formula, functional, remark, result
glassy As48Sb40Te12, ML-HSE06, a learned potential made the glass, estimated bandgap energy with band tails omitted 1.3 eV
glassy Ga25Si6Sb16S53, ML-HSE06, a learned potential made the glass, estimated bandgap energy with band tails omitted 2.3 eV
glassy Si7As48Se45, ML-HSE06, a learned potential made the glass, estimated bandgap energy with band tails omitted 2.1 eV
glassy Ga0.49Y0.4Al0.11O1.286N0.143, ML-HSE06, a learned potential made the glass, estimated electronic gap counting tail states 4.1 eV
glassy Ge0.44Y0.38Ta0.18O1.267N0.422, ML-HSE06, a learned potential made the glass, estimated electronic gap counting tail states 3.9 eV
glassy (SiO2)0.603(SrO)0.339(Ta2O5)0.058, ML-r2SCAN, a learned potential made the glass, estimated electronic gap counting tail states 4.2 eV
glassy (SiO2)0.773(La2O3)0.227, ML-r2SCAN, a learned potential made the glass, estimated electronic gap counting tail states 4.6 eV
a-Si21.4Sr17.7Ti2.1O47N11.8, ML-HSE06, a learned potential made the glass, estimated electronic gap counting tail states 3.9 eV
glassy Si0.64Al0.36O1.235N0.39, ML-HSE06, a learned potential made the glass, estimated electronic gap counting tail states 4.8 eV
amorphous La59As41 oxide, ML-r2SCAN, a learned potential made the glass, estimated electronic gap counting tail states 3.9 eV
glassy Ga14Ge37Si26Se23, ML-HSE06, a learned potential made the glass, estimated bandgap energy with band tails omitted 1.8 eV
glassy (SiO2)0.757(La2O3)0.13(TiO2)0.113, ML-HSE06, a learned potential made the glass, estimated electronic gap counting tail states 5.0 eV
glassy Al0.59Si0.41O1.438N0.178, ML-r2SCAN, a learned potential made the glass, estimated electronic gap counting tail states 3.7 eV
glassy Ge15Te14Se71, ML-HSE06, a learned potential made the glass, estimated bandgap energy with band tails omitted 2.0 eV
glassy Ga17Ge17Si7Se8S51, ML-r2SCAN+D3, a learned potential made the glass, estimated bandgap energy with band tails omitted 2.2 eV
amorphous Ge22Ga28Si5Se45, ML-HSE06, a learned potential made the glass, estimated bandgap energy with band tails omitted 2.1 eV